Output of a DFT surrogate for real and hypothetical materials (not simulated directly):

[ML-DFT (r2SCAN)] TiCoAs2 (space group Pmc21): Fermi-level spin polarization magnitude = 0.5 %